Surrogate-model predictions for known or invented materials

Compound & Functional & Remark & Result \\
\hline
a-SiLaON (31.1 at.% Si, 5.5 at.% La, 49.5 at.% O and 14 at.% N) & ML-r²SCAN & a learned potential made the glass & predicted band gap including tail states 3.51 eV \\
amorphous Te74Al26 oxide & ML-HSE & a learned potential made the glass & predicted band gap including tail states 3.55 eV \\
amorphous Si58Al42 oxynitride with 29% N & ML-HSE & a learned potential made the glass & predicted band gap including tail states 4.59 eV \\
amorphous Si84Mg16 oxynitride with 22% N & ML-HSE & a learned potential made the glass & predicted band gap including tail states 4.71 eV \\
amorphous Al49Si39Ta12 oxide & ML-r²SCAN & a learned potential made the glass & predicted band gap including tail states 3.99 eV \\
amorphous Al54Mg46 oxynitride with 27% N & ML-r²SCAN & a learned potential made the glass & predicted band gap including tail states 2.66 eV \\
a-Te-Si-Ga (12 at.% Si and 11 at.% Ga, balance Te) & ML-r2SCAN+D3 & a learned potential made the glass & predicted band gap (tail states excluded) 1.03 eV \\
amorphous silicon lanthanum yttrium oxide (La/(Si+La+Y) = 0.29, Y/(Si+La+Y) = 0.21) & ML-HSE & a learned potential made the glass & predicted band gap including tail states 5.74 eV \\
a-Se-Mg-Sb-Ga (14 at.% Mg, 12 at.% Sb and 7 at.% Ga, balance Se) & ML-r2SCAN+D3 & a learned potential made the glass & predicted band gap (tail states excluded) 1.49 eV \\
a-SiTaSnON (20.8 at.% Si, 9.6 at.% Ta, 2.6 at.% Sn, 58.9 at.% O and 8 at.% N) & ML-r²SCAN & a learned potential made the glass & predicted band gap including tail states 2.93 eV \\
amorphous silicon aluminum tantalum yttrium oxide (Al/(Si+Al+Ta+Y) = 0.32, Ta/(Si+Al+Ta+Y) = 0.07, Y/(Si+Al+Ta+Y) = 0.06) & ML-HSE & a learned potential made the glass & predicted band gap including tail states 5.48 eV \\
amorphous silicon magnesium titanium oxide (Mg/(Si+Mg+Ti) = 0.43, Ti/(Si+Mg+Ti) = 0.06) & ML-r²SCAN & a learned potential made the glass & predicted band gap including tail states 3.32 eV \\